1L-SnS supported on Nb(110) by ML-r²SCAN+rVV10 with HSE06 band edges (remark: this method failed a lab check) -> Schottky barrier Φn 0.94 eV
monolayer phosphorene on As(01-12) by ML-r²SCAN+rVV10 with HSE06 band edges (remark: this method failed a lab check) -> Schottky barrier Φn 0.61 eV
1L-ZrS3 supported on Mo(111) by ML-r²SCAN+rVV10 with HSE06 band edges (remark: this method failed a lab check) -> Schottky barrier Φn 0.03 eV
1L-phosphorene supported on RuAl(110) by ML-r²SCAN+rVV10 with HSE06 band edges (remark: this method failed a lab check) -> Schottky barrier Φn 0.43 eV
monolayer GaS on MoSi2(110) by ML-r²SCAN+rVV10 with HSE06 band edges (remark: this method failed a lab check) -> Schottky barrier Φn 0.54 eV
1L-GeS supported on CoSi2(111) by ML-r²SCAN+rVV10 with HSE06 band edges (remark: this method failed a lab check) -> Schottky barrier Φn 1.29 eV
monolayer HfS2 on Sn(100) by ML-r²SCAN+rVV10 with HSE06 band edges (remark: this method failed a lab check) -> Schottky barrier Φn 0.28 eV
1L-MoS2 supported on Ga(010) by ML-r²SCAN+rVV10 with HSE06 band edges (remark: this method failed a lab check) -> Schottky barrier Φn 0.53 eV
1L-MoS2 supported on Re(10-10) by ML-r²SCAN+rVV10 with HSE06 band edges (remark: this method failed a lab check) -> Schottky barrier Φn 0.74 eV
1L-HfS2 supported on Ru(11-20) by ML-r²SCAN+rVV10 with HSE06 band edges (remark: this method failed a lab check) -> Schottky barrier Φn 0.63 eV
1L-arsenene supported on NiSi2(111) by ML-r²SCAN+rVV10 with HSE06 band edges (remark: this method failed a lab check) -> Schottky barrier Φn 0.75 eV
1L-Bi2Te3 supported on Re(0001) by ML-r²SCAN+rVV10 with HSE06 band edges (remark: this method failed a lab check) -> Schottky barrier Φn -0.81 eV